The (110) surface plane of scandium germanide Sc5Ge4 (P4_12_12) was studied in ML-DFT-r2SCAN, where its r²SCAN ΔE_ads(H) equals -1.08 eV.
Within ML-r2SCAN+U, Ni2As3O10 (P21/m) is found to have a predicted bandgap energy of 0.10 eV.
Within ML-r2SCAN with HSE06 band edges, a Ca-for-Sm substitution (CaSm) in SmOF (samarium oxyfluoride) (R-3m) (Δμ at the growth limit of lowest defect ΔHf) (remark: further charges may be stable) is found to have a formation energy with the Fermi level at midgap of -0.22 eV.
Within ML-r2SCAN with HSE06 band edges, a Co-for-Mg substitution (CoMg) in MgTiO3 (magnesium titanate) (R-3) (Δμ at the growth limit of lowest defect ΔHf) (remark: further charges may be stable) is found to have a formation energy with the Fermi level at midgap of 0.03 eV.
Within ML-DFT-r2SCAN, Dy3Co6Ge3Pt2 (P63/mmc) is found to have a formation energy from the elements of -0.55 eV/atom.
Within ML-DFT-r2SCAN, the nickel copper hydride Ni3CuH (P-62m) is found to have a bulk modulus K of 198 GPa.
Within ML-r2SCAN with HSE06's shift, non-crystalline 75.9HfO2·21.5GeO2·2.6La2O3 (remark: a learned potential made the glass; this method failed a lab check) is found to have a predicted Tauc gap energy ET of 5.35 eV.
A Ti-for-Ta substitution (TiTa) in strontium holmium tantalum oxide SrHoTaO5 (C2/c) (Δμ at the growth limit of lowest defect ΔHf) was studied in ML-r2SCAN with HSE06 band edges (remark: further charges may be stable), where its formation energy with the Fermi level at midgap equals 0.14 eV.
amorphous Ta0.9Sr0.1O2.35 on monolayer WSe2 was studied in ML-r2SCAN with hybrid band edges (remark: a learned potential made the glass; this method failed a lab check), where its conduction-band offset ΔEc (Ta0.9Sr0.1O2.35 minus WSe2) equals 0.50 eV.
the cobalt (0001)/1L h-BN contact was studied in ML-r2SCAN+rVV10, where its work of adhesion W_adh for rigid separation equals 0.86 J/m^2.
Within ML-r2SCAN+rVV10, non-crystalline 55.9HfO2·36.6MgO·7.5Al2O3 (remark: a learned potential made the glass) is found to have an E-modulus of 144 GPa.
Na5Br4Cl (Immm) was studied in ML-DFT-HSE06, where its predicted bandgap energy equals 5.55 eV.